# A fitted model's guesses (not first-principles results)

an amorphous SiO₂/HfO₂ stack with an oxide layer whose cations are 75% phosphorus and 25% indium was studied in ML-r²SCAN (remark: a learned potential made the glass; this method failed a lab check; the HfO2 is largely crystalline), where its ΔV_th equals -0.39 V.